1. Ti5NbRh4 in P4/mmm: ML-r²SCAN reflectivity for light of wavelength 650 nm 55 %
2. orthorhombic Mg2NbAl2Ga8Pt2 in Pbam: ML-r²SCAN reflectivity for light of wavelength 650 nm 61 %
3. Ti2AgZn6 in P-3m1: ML-r²SCAN reflectivity for light of wavelength 650 nm 55 %
4. orthorhombic SrLaAl8Cu2 in Amm2: ML-r²SCAN reflectivity for light of wavelength 650 nm 64 %
5. orthorhombic YMg4Zn2 in Cmmm: ML-r²SCAN reflectivity for light of wavelength 650 nm 68 %
6. cubic Sc2NiPd in Fm-3m: ML-r²SCAN reflectivity for light of wavelength 650 nm 49 %
7. tetragonal La2Rh3ZnAs4 in P-4m2: ML-r²SCAN reflectivity for light of wavelength 650 nm 43 %
8. ZnGa5O8 in F-43m: ML-r²SCAN reflectivity for light of wavelength 650 nm 10 %